These notes report only estimates from a machine-learned model of what the named methods would give, not calculations or measurements. Some random noise has been added.

In this work, the interfacial work of separation (both surfaces relaxed, impurity retained by the one that binds it more strongly) for sodium(110) in contact with strontium fluoride (111) across an interface containing oxygen at 1 monolayer coverage (remark: not checked against measurements) at the surrogate DFT (r2SCAN) level is 0.7 J m⁻².
For a layer of titanium nitride (001) on a substrate of magnesium oxide (110) with fluorine at 5.4 atoms per nm² sandwiched between them (remark: this method failed a lab check: a work of adhesion's change between two substrates), we find the surrogate r²SCAN+rVV10 work of separation (relaxed, with the impurity staying on whichever surface gives the lower energy) to be about 1.6 J m⁻².
Note that the surrogate DFT (r2SCAN) relaxed work of separation (cost per unit area of detaching the film, with the impurity on the more favourable face) for rhenium(0001) on vanadium monoboride (111) with 6.7 chlorine atoms per square nanometre trapped beneath the film (remark: not checked against measurements) is 0.5 J m⁻².
Going by surrogate r²SCAN+rVV10, the interfacial work of separation for a film of indium(101) on Al-terminated lithium aluminate (101) with fluorine at 1.33 monolayer coverage at the interface (remark: this method failed a lab check: a work of adhesion's change between two substrates) should be 1.8 J m⁻².
Property: relaxed separation work (lower of the values for leaving the impurity on the film or on the substrate); system: antimony(0001) on tantalum pentoxide (100) with 1.2e15 atoms/cm² of oxygen between them (remark: not checked against measurements); surrogate DFT (r2SCAN) value: 0.0 J m⁻².
Estimated film-substrate work of separation (including relaxation, with the impurity remaining on the surface where it is more stable) for niobium(110) in contact with N-terminated ditantalum nitride (-12-11) across an interface containing sulfur at 12.7 atoms per nm² (remark: not checked against measurements) (surrogate DFT (r2SCAN)): about 1.69 J m⁻².
We report the surrogate DFT (r2SCAN) segregation energy (best interface site versus semiconductor bulk, negative values favour pile-up) for the gadolinium/SiGe(110) heterointerface hosting boron at a site normally held by Si (remark: an idealized interface) as about -0.42 eV.
The value we adopt for the surrogate hybrid DFT (HSE06) stepwise interstitial binding energy of the complex formed when a single cobalt interstitial joins a complex of one vacancy and two Se on adjoining lattice sites in diamond-cubic germanium (remark: all defects neutral) is 2.5 eV.
Property: dopant segregation energy; system: a single copper interstitial at the interface between Gd$_5$Si$_3$ and silicon(111) (remark: an idealized interface); surrogate DFT (r2SCAN) value: -1.0 eV.
Going by surrogate hybrid DFT (HSE06), the binding energy for neutral defects (> 0 is attractive) for the complex formed by a substitutional sodium atom and a substitutional scandium atom in diamond cubic silicon should be about 2.8 eV.
The surrogate hybrid DFT (HSE06) prediction for the binding energy Eb for neutral defects (energy released on pairing) of arsenic on a lattice site neighboring sodium on a lattice site in Si-I is 1.8 eV.
For a system consisting of a vanadium interstitial next to a substitutional Pt impurity at the Al site in θ-Al2O3, the surrogate hybrid DFT (HSE06) complex binding energy (energy cost of separating the pair) for neutral defects is about 4.1 eV.
Based on surrogate hybrid DFT (HSE06), the association energy (energy cost of separating the pair) for neutral defects for a Cr–B defect pair (Cr_{Ge}–B_{Ge}) in zincblende Si0.5Ge0.5 (alloy in an ordered configuration) is estimated at 0.3 eV.
Question: For zinc substituting for Si sitting between the vanadium nitride film and the silicon(111) surface (remark: an idealized interface), what is the energy of segregation (dopant at the optimal interface site minus dopant in the semiconductor) in surrogate DFT (r2SCAN)? Answer: -0.88 eV.
Density functional theory with surrogate DFT (r2SCAN) puts the interface segregation energy for an interface between a-Zr$_{0.9}$Al$_{0.1}$O$_{1.95}$ and silicon(001) containing boron at a site normally held by Si (remark: an idealized interface; a learned potential made the glass) at -0.5 eV.
In surrogate hybrid DFT (HSE06), the binding energy (positive if they attract) (between neutral defects) associated with the titanium–rhenium complex (Ti_i–Re_Si) in Si is 2.7 eV.
[surrogate DFT (r2SCAN)] The segregation energy (final minus initial energy as the dopant leaves the semiconductor interior for the best interface site) for the a-Zn$_{0.7}$Zr$_{0.3}$O$_{1.3}$/silicon(001) interface with a single magnesium atom replacing Si (remark: an idealized interface; a learned potential made the glass) is -1.8 eV.
The attachment energy (one extra neutral interstitial joining a neutral cluster, positive if bound) obtained with surrogate hybrid DFT (HSE06) for a vacancy whose nearest neighbours include four Si in germanium with a single sodium interstitial attached is 1.0 eV.
